monoclinic AlWO<sub>4</sub> in C2/m, #12, Cl-for-O substitution, in the growth regime where the defect forms most readily
functional: ML-r²SCAN with HSE06 band edges
remark: further charges may be stable
formation energy ΔE<sub>f</sub> with the Fermi level at the center of the bandgap: 2.14 eV